Surrogate-model predictions

cubic AlAs(100) covered by hexagonal WC(10-10) | ML-r2SCAN+rVV10 (remark: this method failed a lab check: work of separation) | W_sep 2.29 J/m^2
cubic CuI(110) covered by tetragonal Cs2HgO2(001) | ML-r2SCAN+rVV10 | W_sep 0.22 J/m^2
Pnma Pd3B(001) on Cmcm TiSi2(021) | ML-r2SCAN+rVV10 | W_sep 3.32 J/m^2
cubic YH2(110) covered by orthorhombic Mo2C(010) | ML-r2SCAN+rVV10 | W_sep 2.87 J/m^2
Fd-3m LuIr2(100) on I4/mmm TiAl3(112) | ML-r2SCAN+rVV10 | W_sep 4.17 J/m^2
tetragonal TiAl3(001) covered by orthorhombic Ti9Se2(010) | ML-r2SCAN+rVV10 | W_sep 2.7 J/m^2
orthorhombic PbBr2(100) covered by trigonal BeF2(10-11) | ML-r2SCAN+rVV10 | W_sep 0.34 J/m^2
tetragonal Sr4P2O(101) covered by cubic C(111) | ML-r2SCAN+rVV10 | W_sep 0.64 J/m^2
orthorhombic SrCaSi(001) covered by hexagonal Nb2GaC(0001) | ML-r2SCAN+rVV10 (remark: this method failed a lab check: work of separation) | W_sep 2.1 J/m^2
orthorhombic YGe(010) covered by TaN(10-11) [P-62m] | ML-r2SCAN+rVV10 | W_sep 2.52 J/m^2
Fm-3m Ag(100) on F-43m HoAuSn(110) | ML-r2SCAN+rVV10 (remark: this method failed a lab check: work of separation) | W_sep 1.91 J/m^2
cubic GaN(100) covered by tetragonal TbAsO4(110) | ML-r2SCAN+rVV10 | W_sep 2.08 J/m^2
hexagonal Ti2InN(10-10) covered by tetragonal MoSi2(001) | ML-r2SCAN+rVV10 | W_sep 2.12 J/m^2
orthorhombic AuSn4(010) covered by hexagonal MoP(10-10) | ML-r2SCAN+rVV10 | W_sep 1.47 J/m^2
hexagonal MgB2(0001) covered by tetragonal CuAu(110) | ML-r2SCAN+rVV10 | W_sep 3.18 J/m^2
hexagonal WC(10-11) covered by hexagonal NiAs(10-11) | ML-r2SCAN+rVV10 | W_sep 3.49 J/m^2